Predictions of a model fitted to DFT for known or invented materials

compound & space group & system & theory & remark & result \\
\hline
Mg$_3$Sb$_6$SeSi$_3$Zn & R3 & - & ML-r²SCANh & without LO-TO splitting & highest zone-center phonon 363 cm-1 \\
Ta$_2$Co/N-terminated diamond(111) Schottky junction & - & - & ML-r²SCAN & - & interface energy 4.58 J/m² \\
bilayer of TiCl$_2$ & - & - & ML-r²SCAN+rVV10 & this method failed a lab check & work of separation 0.198 J/m² \\
potassium indium tungsten oxide KInW$_2$O$_8$ & P$\bar{3}$m1 & - & ML-r²SCAN & - & bulk modulus 34.9 GPa \\
P63/mcm Y5Ge3(0001) on Aea2 Si2CN4(100) & - & - & ML-r²SCAN+rVV10 with HSE06 band edges & this method failed a lab check & electron barrier 2.32 eV \\
I4/mcm BaTe2(101) on P42/mnm SnO2(110) & - & - & ML-r²SCAN+rVV10 with HSE06 band edges & - & valence offset (film less substrate) 3.07 eV \\
PbCl$_2$(001) (Pnma)/CdZnTe$_2$(100) (P$\bar{4}$m2) [zincblende (110)], lattice match 3 & - & - & ML-r²SCAN+rVV10 with HSE06 band edges & - & valence offset (film less substrate) -2.44 eV \\
amorphous S71Ta29 oxide & - & - & ML-r²SCAN & a learned potential made the glass & static dielectric constant 9.5 \\
TaSn$_2$/3C-SiC(001) Schottky junction & - & - & ML-r²SCAN with HSE06 band edges & this method failed a lab check & electron barrier 0.45 eV \\
Cs3GePbIBr8 & Pm-3m & (110) surface, from the bulk band edges & ML-HSE06 & - & ionization potential 5.90 eV \\
cesium lithium cobalt bromide Cs$_3$LiCo$_2$Br$_8$ & P$\bar{3}$m1 & - & ML-HSE06 & - & estimated band gap 4.12 eV \\
iron gallium selenide FeGa$_2$Se$_4$ & C2/c & - & ML-HSE06 & - & electronic permittivity 6.97 \\
amorphous Se71Y25Sr4 oxide & - & - & ML-r²SCAN & a learned potential made the glass & estimated gap with tail states 3.34 eV \\
amorphous La$_2$O$_3$/Al$_2$O$_3$-doped SiO$_2$ (13.5 mol% La$_2$O$_3$ and 3.5 mol% Al$_2$O$_3$) & - & - & ML-r²SCAN & a learned potential made the glass & static dielectric constant 8.0 \\
niobium boride Nb$_5$B$_3$ & I4/mcm & (1 0 1) face & ML-r²SCAN & - & surface energy 2.97 J/m2 \\
calcium magnesium oxide Ca$_2$MgO$_3$ & P$\bar{3}$m1 & Ge atom occupying a Mg lattice site, at the chemical potential limit most favorable to the defect & ML-r²SCAN with HSE06 band edges & further charges may be stable & formation energy with Fermi level in mid gap 1.07 eV \\